Values estimated by a neural network for materials that may not exist (not first-principles results)

- Zr3Ti2Ni3 (P63/mcm, #193): ML-r2SCAN meta-GGA modulus of rigidity (G) 44 GPa
- Hf7Hg4 (C2/m, #12): ML-r2SCAN meta-GGA modulus of rigidity (G) 47 GPa
- SiB4O8 (Pmn21, #31): ML-r2SCAN+U modulus of rigidity (G) 141 GPa
- SnTaGaO6 (P-31c): ML-r2SCAN meta-GGA modulus of rigidity (G) 107 GPa
- Sn2H8Co3O10Pb2 (Pmmn): ML-r2SCAN+rVV10 modulus of rigidity (G) 26 GPa
- Co3Rh4O12 (I4/mmm): ML-r2SCAN+U modulus of rigidity (G) 82 GPa
- Be4Sn3GeTeSe7 (P-1, #2): ML-r2SCAN+rVV10 modulus of rigidity (G) 25 GPa
- ZrRhSr2 (Pmmn, #59): ML-r2SCAN meta-GGA modulus of rigidity (G) 14 GPa
- Hf2Fe9Os3Rh4 (R-3m, #166): ML-r2SCAN meta-GGA modulus of rigidity (G) 82 GPa
- TeF4 (P212121, #19): ML-r2SCAN meta-GGA modulus of rigidity (G) 10 GPa
- Zr7AlCo3SnPt6 (C2/m, #12): ML-r2SCAN meta-GGA modulus of rigidity (G) 62 GPa
- Tl3InSb2Te2S4 (P2/m, #10): ML-r2SCAN meta-GGA modulus of rigidity (G) 16 GPa